Estimated by a model fitted to DFT

[surrogate DFT-r2SCAN] HfO2 [Pca2_1, no. 29], In_i diffusion, polar orthorhombic, 1+ charge state: migration barrier = 1.64 eV
[estimated DFT-HSE06] ZnSe, vacancy-assisted diffusion of substitutional F on Se sites, 1+ charge state: migration barrier = 2.32 eV
[estimated DFT-HSE06] GaN, defect pair of a Be interstitial defect and a Be interstitial defect (remark: shallow levels aren't counted): (+2/+1) defect level above the top of the valence band = 3.04 eV
[ML-estimated DFT-HSE06] ZnO, defect pair of a Fe interstitial defect and Mo incorporated on the Zn sublattice (remark: shallow levels aren't counted): (+5/+4) defect level above the top of the valence band = 0.3 eV
[estimated DFT-HSE06] InGaZnO4 [P2/m, no. 10], defect pair of Y incorporated on the Ga sublattice and W incorporated on the In sublattice, an ordered alloy: pairing energy (positive if bound) for W_In⁺³ + Y_Ga⁰ -> (W_In–Y_Ga)⁺³ = 0.16 eV
[surrogate DFT-HSE06] AlN, defect pair of Zr incorporated on the Al sublattice and K incorporated on the Al sublattice (remark: shallow levels aren't counted): (+1/0) defect level below the bottom of the conduction band = 4.34 eV
[surrogate DFT-HSE06] 2H-WS2, defect pair of Ge incorporated on the W sublattice and Ga incorporated on the W sublattice: pairing energy (positive if bound) for neutral pair from neutral constituents = 0.15 eV
[ML-estimated DFT-HSE06] low quartz (SiO2), defect pair of Li incorporated on the Si sublattice and Ca incorporated on the Si sublattice: pairing energy (positive if bound) for Ca_Si⁻¹ + Li_Si⁻¹ -> (Ca_Si–Li_Si)⁻² = 2.24 eV
[ML-DFT-HSE06] cuprite (Cu2O), defect pair of W incorporated on the Cu sublattice and Ga incorporated on the Cu sublattice: pairing energy (positive if bound) for Ga_Cu⁺² + W_Cu⁺¹ -> (Ga_Cu–W_Cu)⁺³ = -0.98 eV
[ML-estimated DFT-HSE06] ZrSiO4 [I4_1/amd, no. 141], defect pair of a K interstitial defect and La incorporated on the Zr sublattice: pairing energy (positive if bound) for La_Zr⁻¹ + K_i⁻¹ -> (La_Zr–K_i)⁻² = -0.03 eV
[ML-estimated DFT-HSE06] m-ZrO2, defect pair of a Mn interstitial defect and Sc incorporated on the Zr sublattice: pairing energy (positive if bound) for Sc_Zr⁻¹ + Mn_i⁺² -> (Sc_Zr–Mn_i)⁺¹ = 0.78 eV
[ML-estimated DFT-HSE06] zinc-blende SiGe [F-43m], Bi on Si's site next to Sb on Ge's site, an ordered alloy: pairing energy (positive if bound) for Fermi level at the valence band maximum = -0.36 eV
[ML-predicted DFT-HSE06] rutile GeO2, defect pair of a vanadium interstitial defect and a Cr interstitial defect: pairing energy (positive if bound) for Cr_i⁰ + vanadium_i⁺¹ -> (Cr_i–vanadium_i)⁺¹ = 1.57 eV
[ML-DFT-HSE06] β-Ga2O3 [C2/m], S on O's site next to interstitial O: pairing energy (positive if bound) for S_O⁺⁴ + O_i⁰ -> (S_O–O_i)⁺⁴ = 2.26 eV
[estimated DFT-HSE06] GaAs, defect pair of Se incorporated on the As sublattice and C incorporated on the Ga sublattice (remark: shallow levels aren't counted): (+2/0) defect level above the top of the valence band = 0.57 eV
[ML-predicted DFT-HSE06] c-In2O3, defect pair of a C interstitial defect and W incorporated on the In sublattice (remark: shallow levels aren't counted): (+5/+3) defect level above the top of the valence band = 1.03 eV
[ML-DFT-r2SCAN] Y3Al5O12 [Ia-3d, no. 230], Ga_i diffusion, garnet, 1- charge state: migration barrier = 0.68 eV
[estimated DFT-HSE06] 4H-SiC [P63mc], S on C's site next to Sb on C's site: pairing energy (positive if bound) for Fermi level in the middle of the gap = -0.88 eV
[ML-predicted DFT-HSE06] h-BN [P6_3/mmc, no. 194], defect pair of Mo incorporated on the B sublattice and As incorporated on the N sublattice: pairing energy (positive if bound) for As_N⁰ + Mo_B⁻¹ -> (As_N–Mo_B)⁻¹ = 1.62 eV
[ML-predicted DFT-HSE06] rhombohedral LaAlO3, defect pair of a missing O atom and K incorporated on the La sublattice: pairing energy (positive if bound) for Fermi level in the middle of the gap = 0.83 eV
[surrogate DFT-HSE06] β-Si3N4 [P6_3/m, no. 176], defect pair of Sn incorporated on the Si sublattice and Mn incorporated on the Si sublattice: pairing energy (positive if bound) for neutral pair from neutral constituents = 0.09 eV
[surrogate DFT-HSE06] hexagonal La2O3 [P-3m1, no. 164], defect pair of Te incorporated on the O sublattice and Li incorporated on the La sublattice: pairing energy (positive if bound) for Li_La⁻² + Te_O⁺² -> (Li_La–Te_O)⁰ = 2.37 eV
[estimated DFT-HSE06] zinc-blende CdTe [F-43m], Si on Te's site next to interstitial Fe: pairing energy (positive if bound) for neutral pair from neutral constituents = 1.56 eV
[ML-DFT-HSE06] diamond-cubic Ge [Fd-3m], Ta on Ge's site next to interstitial Li: pairing energy (positive if bound) for Fermi level at the conduction band minimum = 0.05 eV
[ML-DFT-r2SCAN] Sc2O3 [Ia-3, no. 206], Br_i diffusion, bixbyite, 1+ charge state: migration barrier = 1.68 eV
[estimated DFT-HSE06] α-Al2O3 [R-3c, no. 167], defect pair of a missing Al atom and P incorporated on the Al sublattice: pairing energy (positive if bound) for P_Al⁻² + V_Al⁻³ -> (P_Al–V_Al)⁻⁵ = -1.12 eV
[ML-predicted DFT-HSE06] ordered Hf0.5Zr0.5O2 [Pc, no. 7], defect pair of Mg incorporated on the Hf sublattice and a Hf-on-Zr antisite, an ordered alloy (remark: shallow levels aren't counted): (0/−2) defect level above the top of the valence band = 1.1 eV
[surrogate DFT-r2SCAN] LiTaO3 [R3c, no. 161], H_i diffusion, rhombohedral, 1- charge state: migration barrier = 0.74 eV
[ML-estimated DFT-HSE06] tetragonal SrTiO3 [I4/mcm], Ag on Sr's site next to C on O's site: pairing energy (positive if bound) for Ag_Sr⁻¹ + C_O⁰ -> (Ag_Sr–C_O)⁻¹ = 0.69 eV
[estimated DFT-HSE06] 2H-MoS2 [P63/mmc], Ge on Mo's site next to Nb on Mo's site (remark: shallow levels aren't counted): (−1/−2) defect level below the bottom of the conduction band = 0.78 eV
[surrogate DFT-HSE06] zinc-blende ZnS [F-43m, no. 216], defect pair of a missing S atom and Nb incorporated on the Zn sublattice (remark: shallow levels aren't counted): (+3/+1) defect level below the bottom of the conduction band = 2.42 eV
[ML-estimated DFT-HSE06] zircon-type HfSiO4, defect pair of In incorporated on the Si sublattice and Ga incorporated on the Si sublattice: pairing energy (positive if bound) for neutral pair from neutral constituents = 0.39 eV